Estimates, from a fitted model

# ML-estimated bulk modulus [GPa]; ML-estimated volume per atom [Å^3]; ML-estimated linear thermal expansion coefficient [10⁻⁶/K]; ML-estimated T_m [K]
NaLi2TaNiF10 51, 11.36, 20.9, 981
SiGa4C4 155, 12.40, 8.3, 1454
NaRuSeN 68, 16.31, 16.3, 1053
Ca3.35Pr0.6072Tb0.0528Bi3 40.7, 31.9, 16.5, 1645
lanthanum bismuth iridium oxide (La1.96Bi0.04Ir2O7) 178, 12.83, 8.2, 1810
CrOF 126, 10.75, 10.0, 1841
ScIO 39.8, 22.6, 15.2, 1669
SrMgSi2O6 104, 11.64, 9.8, 1678
InZn2 intermetallic [P63/mmc] 62, 18.26, 27.0, 574
Be4Si1.9Ge0.1O9H2 81, 8.98, 8.8, 1376
tristrontium diantimonide 34.6, 36.7, 17.9, 1695
calcium zinc titanium oxide (CaZn3Ti4O12) 198, 10.43, 10.4, 1752
aluminum platinum boride (Al0.623Pt0.267B2) 203, 8.68, 8.4, 1759
tantalum zinc sulfide (Ta2Zn4S9) 34.8, 21.4, 12.9, 1349
aluminum selenide (Al6Se) 69, 19.87, 12.8, 1067
ErCoTe2O8 115, 12.23, 9.9, 1429
nickel sulfide (Ni9S8) 113, 13.90, 14.4, 1360
Rb1.88Cd0.12Mn2O7 22.0, 17.24, 30.0, 734
Fe2S3 62, 15.86, 18.1, 1193
PdN1.5Cl0.5O6 [P21/c] 18.0, 14.14, 27.8, 485
Co4Si7Zr3 172, 13.86, 9.6, 1867
Te2SiO4 [Fd-3m] 45.8, 15.46, 12.3, 1021
As0.9P0.1 [R-3m] 42.2, 21.7, 18.6, 844
praseodymium bromide (PrBr2) [Fm-3m] 22.7, 32.5, 23.9, 1091
La8Zn3W2Se6O15 98, 17.01, 11.4, 1737
strontium zirconium tin oxide (SrZrSn2O7) 172, 12.80, 7.3, 2093
tantalum zirconium oxide (Ta2ZrO7) 169, 12.23, 3.7, 2236
zinc beryllium telluride (Zn0.81Be0.19Te) 54, 26.9, 8.4, 1399
praseodymium zinc arsenide (PrZnAs) 80, 22.1, 13.9, 1785
rubidium samarium zinc sulfide (Rb2Sm2Zn3S7) 36.0, 25.0, 17.8, 1461
K1.27Na0.73MgC2O6 56, 11.90, 21.6, 1031
Lu3In2P3Br2O14 93, 13.89, 9.2, 1702